These calculated values have been blurred a little, so none is exact

approximate HSE06 predicts that the Zn monovacancy and a vacant Zn site on neighbouring sites in wurtzite ZnO (space group P63mc) (remark: v_Zn–v_Zn(-4) may not be converged) has a ε(-3/-4) − E_V of 2.23 eV.
approximate HSE06 gives Y occupying one Zr site directly beside the Y_Hf substitutional defect in Hf0.5Zr0.5O2 in hafnia's polar orthorhombic form, with Hf and Zr in alternate (001) planes a E(0/-2) − E_VBM of 1.04 eV.
approximate HSE06 gives As on the N site next to a Fe_Ga substitution in α-GaN a +1/0 level, VBM-referenced of 1.45 eV.
approximate HSE06 gives the nearest-neighbour configuration of a vacant In site and S occupying one P site in ZB InP (remark: S_P–v_In can rearrange into a lower defect) a 0/-1 thermodynamic level (from VBM) of 0.82 eV.
approximate HSE06 gives the Y-on-Hf substitution as a nearest neighbour of Sr occupying one Hf site in HfO2 (space group Pca21) (remark: the host may rearrange around Sr_Hf–Y_Hf(+1)) a +1/0 thermodynamic level (from VBM) of 0.8 eV.
approximate HSE06 gives N occupying one O site next to N substituting for O in rutile SnO2 a thermodynamic charge transition level (+2/0) from the valence band of 2.28 eV.
approximate HSE06 gives substitutional Cl on the Te site as a nearest neighbour of one Al atom in place of a host Zn atom in ZnTe (space group F-43m) (remark: the host may rearrange around Al_Zn–Cl_Te(0); Al_Zn–Cl_Te can rearrange into a lower defect) a +2/0 ionization level above the VBM of 1.66 eV.
approximate HSE06 gives Mg occupying one C site in the first coordination shell of one Mg atom in place of a host C atom in diamond (remark: Mg_C–Mg_C(+2) is lower with its parts further apart; Mg_C–Mg_C(+2) may not be converged; a lower state of Mg_C–Mg_C(+2) may be missing) a +2/-2 level relative to the VBM of 1.17 eV.
approximate HSE06 gives Mg on B's site next to a vacancy of B in bulk hexagonal BN (remark: Mg_B–v_B(+1) can rearrange into a lower defect; Mg_B–v_B(0) can rearrange into a lower defect; Mg_B–v_B(0) has rearranged away from the named sites; Mg_B–v_B can rearrange into a lower defect) a transition level above valence band (+1/0) of 0.63 eV.
approximate HSE06 predicts that one Hf atom in place of a host Si atom immediately neighbouring one P atom in place of a host Si atom in beta-Si3N4 has a E(+1/-1) − E_VBM of 3.88 eV.
approximate HSE06 gives As on the Si sublattice as a nearest neighbour of B on the Si sublattice in α-quartz SiO2 (remark: the host may rearrange around As_Si–B_Si(-2)) a 0/-2 thermodynamic level (from VBM) of 4.99 eV.
approximate HSE06 predicts that a vacancy on the Sn site beside In on the Sn site in alpha-SnO (space group P4/nmm) has a -1/-3 thermodynamic level (from VBM) of 0.72 eV.